Ag₄Pt₂GaGe [P6̄m2] by ML-DFT-r2SCAN → Poisson ratio (ν) 0.382
As₃P [Pmm2] by ML-DFT-r2SCAN → mass density 4.89 g/cm3
Sc2IrSi2 [C2/m] by ML-DFT-r2SCAN → reflectance at 450 nm 45.1 %
PtSnO₄(PbO₂) [P2₁] by ML-r²SCAN+rVV10 → mass density 9.3 g/cm3
Y₂Zr₂Sc₂Ti [P4̄m2] by ML-DFT-r2SCAN → interband ε_2 at 0.75 eV 53
CaLa₂AlBr₃ [P4/mmm] by ML-DFT-HSE06 → predicted electronic band gap E_g with SOC included 0.02 eV
InSbS4 [I-4], S vacancy by ML-DFT-HSE06 (remark: further charges may be stable) → (-1/0) acceptor level below the conduction band 0.52 eV
MgInSi6HRh8 [P1] by ML-DFT-r2SCAN → bulk modulus B 187 GPa
La2RhGe3Al4 [P4/nmm] by ML-DFT-r2SCAN → interband ε_2 at 5 eV 9.6
Sr₁₂Sm₃Co₆RuAu [Im3̄] by ML-DFT-r2SCAN → visible light transmission (VLT) through a 10 nm film 31.2 %
Y₂PdAuAl₄ [Amm2] by ML-DFT-r2SCAN → stiffness matrix element C44 53.2 GPa
Ti₄ZnIn₅N₄ [P6̄m2] by ML-DFT-r2SCAN → speed of sound (longitudinal) 5.22 km s⁻¹
HfAl₇Ga₂CoRu₅ [I4̄m2] by ML-DFT-r2SCAN → V/N 14.0 Å^3/atom
Na₂AlBO₄ [I4̄], T = 300 K by ML-DFT-r2SCAN → phonon thermal conductivity 6.5 W/m-K
CaGaF₆ [R3̄] by ML-r²SCAN+U → m_h* (ab plane) 10.8 m₀
Hf₂NiZnN [P4/nmm] by ML-DFT-r2SCAN → μ_0M_s 0.029 T